compound  symmetry  method  free-carrier plasma frequency [eV]
Ca15Zn10Ga28Ni21Ir  P-4m2  ML-r2SCAN  3.82